{"formula": "C₂Co₃Ge₄Y₉", "sg": "Cm, monoclinic", "case": "(101̄) slab", "xc": "ML-r²SCAN", "surface energy σ [J m⁻²]": 1.15}
{"formula": "Nb6PtLa", "sg": "Pm-3", "xc": "ML-r²SCAN", "formation energy [eV atom⁻¹]": -0.13}
{"formula": "AgPdPt₄", "sg": "Cm, monoclinic", "case": "(001) slab", "xc": "ML-RPBE", "CH₃ adsorption energy using the revised PBE functional of Hammer, Hansen and Nørskov [eV]": 0.87}
{"formula": "In₀.₃₁₂₅Ga₀.₆₈₇₅As₀.₉₃₇₅P₀.₀₆₂₅/InAs on GaSb(001)", "xc": "ML-HSE06 + spin-orbit coupling", "remark": "this method failed a lab check", "band offset CBM(InAs) − CBM(In₀.₃₁₂₅Ga₀.₆₈₇₅As₀.₉₃₇₅P₀.₀₆₂₅) [eV]": -0.10}